Values estimated by a neural network for real and hypothetical materials

Calculations on Sr3YTaGe3F26 (I41/amd, No. 141) with ML-r²SCAN yield a mh of 18.0 m_e.
Calculations on PbReO4F (C2/m, No. 12) with ML-r2SCAN+rVV10 yield a mh of 1.87 m_e.
With ML-r²SCAN, we obtain for Lu2ZrO5 (P21/c, No. 14) a mh of 3.3 m_e.
With ML-r2SCAN+rVV10, we obtain for C14H16F5N3O (P-1, No. 2) a mh of 11.6 m_e.
With ML-r²SCAN, we obtain for YCl2F (Immm, No. 71) a mh of 1.84 m_e.
With ML-r2SCAN+U, we obtain for La2NiO3F2 (Cccm) a mh of 1.42 m_e.
With ML-r2SCAN+U, we obtain for V5Fe15Cl18O22 (P-1, No. 2) a mh of 21.2 m_e.
Calculations on Sr2SeBr2 (P-3m1, No. 164) with ML-r2SCAN+rVV10 yield a mh of 1.57 m_e.
With ML-r²SCAN, we obtain for Cs6CrNi3H18 (P63/mmc, No. 194) a mh of 18.3 m_e.
With ML-r2SCAN+rVV10, we obtain for (CNS3Cl)(PF6) (P-1, No. 2) a mh of 10.0 m_e.
Calculations on ordered SnTe0.5S0.5 (Pmc21, No. 26) with ML-r2SCAN+rVV10 yield a mh of 0.309 m_e.
With an ML model of a calculation of effective masses (r2SCAN on HSE06's structure, without spin-orbit coupling), we obtain for SrLiScMo2O9 (Cmc21) a mean hole effective mass mh* of 6.7 m_e.
Calculations on C13H15BrSe7 (P1, No. 1) with ML-r2SCAN+rVV10 yield a mh of 4.8 m_e.
With ML-r2SCAN+rVV10, we obtain for Sr2MnSnSe5 (Cmc21, No. 36) a mh of 1.97 m_e.
Calculations on Ta2SeS3F2 (P-1, No. 2) with ML-r²SCAN yield a mh of 1.79 m_e.
Calculations on FrNb(PO4)2 (C2/m, No. 12) with ML-r²SCAN yield a mh of 5.1 m_e.
Calculations on NaAgSb2O6 (C2/m, No. 12) with ML-r2SCAN+rVV10, averaged at 300 K yield a mean hole effective mass mh* of 4.2 m_e.
With ML-r2SCAN+rVV10, we obtain for Cs5PS4Cl2 (Amm2, No. 38) a mh of 5.8 m_e.
With ML-r²SCAN, we obtain for Y3La3Zn2SnO12 (Cmc21, No. 36) a mh of 2.58 m_e.
With ML-r²SCAN, we obtain for KCdBP2O8 (C2/c, No. 15) a mh of 8.2 m_e.
Calculations on layered perovskite NaYTiO4 (Pbcm, No. 57) with ML-r2SCAN, averaged at 300 K, over all directions yield a mean hole effective mass mh* of 2.85 m_e.
With ML-r2SCAN+rVV10, we obtain for Si11H15N3O3 (P21, No. 4) a mh of 3.4 m_e.
Calculations on ZnMn3Nb2O9 (Cmcm) with ML-r2SCAN+U yield a mh of 6.5 m_e.
With ML-r²SCAN, we obtain for SbCl2F (P21/c, No. 14) a mh of 3.15 m_e.